These calculated values have been blurred a little, so none is exact.

Method: approximate HSE06; property: E_b (neutral pair from neutral constituents, energy cost of separating the pair); structure: C on Si's site next to C on Si's site in β-Si3N4 (P63/m); value: -0.05 eV.
The approximate HSE06 functional places the E_b (neutral pair from neutral constituents, energy cost of separating the pair) for a F–Au defect pair (Fᵢ–Au_{Si}) in diamond cubic Si (Fd3̄m) at about 1.61 eV.
Property: E_b (neutral pair from neutral constituents, energy cost of separating the pair); system: a Sr–Sr defect pair (Sr_{Hf}–Sr_{Hf}) in ferroelectric orthorhombic HfO₂; approximate HSE06 value: 0.09 eV.
Method: approximate HSE06; property: E_b (neutral pair from neutral constituents, energy cost of separating the pair); structure: a Mg–Ga defect pair (Mg_{Si}–Ga_{Si}) in α-quartz SiO₂ (remark: the host may rearrange around Mg_Si(0)); value: 2.52 eV.
In approximate HSE06, the E_b (neutral pair from neutral constituents, energy cost of separating the pair) associated with a Si–Ag defect pair (Si_{Zn}–Ag_{Zn}) in wurtzite ZnO (P6₃mc) is 2.5 eV.
Q: What is the approximate HSE06 E_b (neutral pair from neutral constituents, energy cost of separating the pair) for an O–As defect pair (Oᵢ–As_{Ge}) in α-Ge? A: about 0.10 eV.
